Estimates, from a fitted model

# ML-estimated fundamental band gap [eV]; ML-estimated volume per atom [Å³]; ML-estimated thermal conductivity [W m⁻¹ K⁻¹]
Fe₃Ga₂La₂O₁₅Pr₃ | 2.13, 12.34, 3.15
Cu₁.₉₉Zn₀.₉₄₇₆Ca₀.₀₈₂₄Sn₀.₉₉Se₄ | 1.05, 23.2, 2.73
Li0.68Ag0.32AlSe2 | 3.28, 23.2, 1.05
SrPb₀.₀₅Ti₀.₉₅O₃ (strontium lead titanium oxide) | 3.16, 11.93, 7.6
TmAg₆O₈ (thulium silver oxide) (Fm3̄m) | 0.93, 14.22, 2.31
KSbTe₂ | 0.50, 35.5, 0.80
SmOCl₀.₉Br₀.₁ | 4.88, 17.97, 2.27
R3̄c As₃O₁₁SbSi | 4.29, 13.72, 3.25
Cs2RbK4Ag2Sb3 | 1.18, 40.5, 0.468
HgCl₀.₉₅Br₀.₀₅ | 3.34, 27.5, 0.480
Ba3Fe2O8 | 0.97, 14.99, 1.78
CsEr₂PS₆.₃Se₀.₇ | 2.62, 25.5, 0.71
AgBr₂IRb₂ | 3.35, 37.2, 0.352
KHoMo₂O₇.₉₂Te₀.₀₈ | 3.37, 15.28, 2.59
GeIn₂PbSe₆ | 1.64, 27.3, 0.55
InSTeTl | 1.27, 28.8, 0.55